Estimated by a model fitted to DFT

## anatase (TiO2), Li_Ti-Li_Ti pair
ML-estimated HSE06 results
remark: shallow levels aren't counted
-4/-6 level, VBM-referenced: 2.05 eV

## monoclinic HfO2, Zr on Hf's site next to interstitial K
ML-HSE06 results
remark: shallow levels aren't counted
transition level above valence band (+1/0): 5.25 eV

## wurtzite BeO, nearest-neighbour pair of Cd on the Be sublattice and a single H interstitial
surrogate HSE06 results
remark: shallow levels aren't counted
+2/+1 level, VBM-referenced: 0.32 eV

## α-quartz SiO2 (space group P3221), 1NN complex of an extra Be atom between lattice sites with interstitial Cr
ML-estimated HSE06 results
remark: shallow levels aren't counted
0/-1 ionization level above the VBM: 7.37 eV

## α-Al2O3 (space group R-3c), substitutional Sc on the Al sublattice beside Re on the Al site
ML-predicted HSE06 results
remark: shallow levels aren't counted
location of ε(-1/-2) above the valence band edge: 7.17 eV

## 4H-SiC, complex of the vanadium interstitial and the vanadium interstitial
ML-predicted DFT-HSE06 results
remark: shallow levels aren't counted
transition level above valence band (+1/0): 2.13 eV

## h-BN, first-neighbour pair formed by Zr occupying one B site and the Mo_B substitutional defect
ML-HSE06 results
remark: shallow levels aren't counted
ε(0/-1) referenced to the valence band edge: 4.37 eV

## germanium, K_i-Mn_i complex
ML-estimated HSE06 results
remark: shallow levels aren't counted
position of the +1/0 level above the VBM: 0.7 eV

## wurtzite ZnO, indium atom occupying a zinc site paired with a rhenium atom occupying a zinc site
ML-predicted HSE06 results
remark: shallow levels aren't counted
+4/+3 level, VBM-referenced: 0.7 eV

## cubic Y2O3 (space group Ia-3), Ag on Y's site next to Be on Y's site
ML-estimated HSE06 results
remark: shallow levels aren't counted
0/-1 level relative to the VBM: 1.39 eV

## cubic Sc2O3 (space group Ia-3), substitutional Si on the Sc site with Sr on the Sc sublattice as its nearest neighbour
estimated HSE06 results
remark: shallow levels aren't counted
thermodynamic charge transition level (0/-2) from the valence band: 5.24 eV

## bixbyite In2O3, calcium atom occupying an indium site next to zirconium substituting for indium
ML-estimated HSE06 results
remark: shallow levels aren't counted
ε(+1/0) above the valence band maximum: 0.32 eV

## 2H-WSe2 (space group P63/mmc), F on Se's site next to P on Se's site
ML-HSE06 results
remark: shallow levels aren't counted
transition level above valence band (0/-1): 1.25 eV

## quartz-type GeO2, nearest-neighbour pair of Ga substituting for O and substitutional Ga on the Ge site
ML-estimated HSE06 results
remark: shallow levels aren't counted
-1/-2 thermodynamic level (from VBM): 5 eV

## HfZrO4 (space group Pc), C on O's site next to Cd on Zr's site, an ordered alloy
estimated HSE06 results
remark: shallow levels aren't counted
transition level for 0/-2 relative to the VBM: 3.61 eV

## rutile SnO2, Fe_Sn-Ga_Sn complex
estimated HSE06 results
remark: shallow levels aren't counted
location of ε(0/-1) above the valence band edge: 1.49 eV

## litharge-type SnO, Be atom at an interstitial site beside a F atom occupying an O site
surrogate HSE06 results
remark: shallow levels aren't counted
+3/+1 level relative to the VBM: 0.54 eV

## β-Si3N4 (space group P63/m), Hf-on-Si substitution directly beside Li substituting for Si
ML-estimated HSE06 results
remark: shallow levels aren't counted
thermodynamic charge transition level (+1/0) from the valence band: 0.31 eV

## C (space group Fd-3m), N replacing a C atom next to a F atom at an interstitial site
surrogate HSE06 results
remark: shallow levels aren't counted
(-1/-2) level measured from the valence band maximum: 5.21 eV

## Si2N2O (space group Cmc21), substitutional Lu on the Si sublattice next to a missing O atom
ML-predicted HSE06 results
remark: shallow levels aren't counted
position of the 0/-1 level above the VBM: 2.75 eV

## rock-salt MgO, P_Mg-Sc_Mg complex
ML-HSE06 results
remark: shallow levels aren't counted
(0/-1) level measured from the valence band maximum: 5.83 eV

## rhombohedral perovskite LaAlO3, substitutional cadmium on the aluminum sublattice next to nitrogen at an oxygen site
ML-HSE06 results
remark: shallow levels aren't counted
ε(+2/0) above the valence band maximum: 1.57 eV

## tungstenite (WS2) (space group P63/mmc), complex of C in place of one S atom and C on the S site
ML-predicted HSE06 results
remark: shallow levels aren't counted
(-1/-2) level measured from the valence band maximum: 1.25 eV

## monoclinic ZrO2 (space group P21/c), Cl_O-Sb_Zr pair
surrogate HSE06 results
remark: shallow levels aren't counted
E(+4/+2) − E_VBM: 0.24 eV